Machine-learning estimates, not calculations

## 4H-SiC, Be_i-F_i pair
ML-predicted HSE06 results
binding energy of the complex formed via Be_i(0) + F_i(-1) → Be_i–F_i(-1): 0.61 eV

## monoclinic ZrO2, Sn on the Zr site next to an extra, interstitial F atom
ML-estimated HSE06 results
binding energy for E_F pinned at the conduction band's bottom: 0.04 eV

## HfZrO4 (space group Pc), La_Hf-N_i complex, an ordered alloy
ML-estimated HSE06 results
energy lowering upon pairing, La_Hf(-1) + N_i(-1) → La_Hf–N_i(-2): 0.19 eV

## zinc-blende GaAs, As-on-Ga substitution in the first coordination shell of the Ga vacancy
surrogate HSE06 results
association energy for As_Ga(+2) + v_Ga(-2) → As_Ga–v_Ga(0): 1.36 eV

## tungstenite (WS2) (space group P63/mmc), nearest-neighbour pair of the Ga_W substitutional defect and substitutional P on the W site
ML-HSE06 results
binding energy with pair and constituents neutral: 0.1 eV

## monoclinic HfO2 (space group P21/c), Na on Hf's site next to interstitial N
estimated HSE06 results
association energy for Na_Hf(-3) + N_i(+2) → Na_Hf–N_i(-1): 2.66 eV

## sinoite (Si2N2O), B-on-Si substitution and substitutional La on the Si site side by side
ML-HSE06 results
binding energy of the pair in charge state +1: 1.48 eV

## rutile GeO2 (space group P42/mnm), vacancy left by a missing Ge atom and a single Ge vacancy on neighbouring sites
ML-HSE06 results
reaction energy gain for v_Ge(-3) + v_Ge(-3) → v_Ge–v_Ge(-6): -0.9 eV

## β-Ga2O3 (space group C2/m), Nb_Ga-Sn_Ga complex
surrogate HSE06 results
binding energy (positive if they attract) (between neutral defects): 0.02 eV

## bixbyite In2O3, Sn_In substitutional defect adjacent to Si at a site normally held by O
estimated HSE06 results
binding energy (positive if they attract) (Si_O(-1) + Sn_In(+1) → Si_O–Sn_In(0)): 0.85 eV

## wurtzite AlN (space group P63mc), nearest-neighbor pair of lutetium at an aluminum site and germanium replacing an aluminum atom
ML-estimated HSE06 results
binding energy (positive if they attract) (Ge_Al(+1) + Lu_Al(0) → Ge_Al–Lu_Al(+1)): 0.02 eV

## hexagonal La2O3 (space group P-3m1), C_O-P_O complex
ML-estimated HSE06 results
binding energy with pair and constituents neutral: 2.36 eV

## α-Al2O3 (space group R-3c), Zr on Al's site next to interstitial N
estimated HSE06 results
binding energy (positive if they attract) (Zr_Al(+1) + N_i(-1) → Zr_Al–N_i(0)): 1.54 eV

## CuAu-I ordered InGaAs2 (space group P-4m2), Li on In's site next to a vacancy of Ga, an ordered alloy
estimated HSE06 results
binding energy for E_F pinned at the conduction band's bottom: -0.46 eV

## litharge-type SnO, copper interstitial paired with a hydrogen atom at an interstitial site
ML-estimated HSE06 results
equilibrium binding energy at the conduction band's bottom: -0.04 eV

## zinc-blende ZnTe, vacancy of Zn next to interstitial Cu
surrogate HSE06 results
binding energy with pair and constituents neutral: 2.66 eV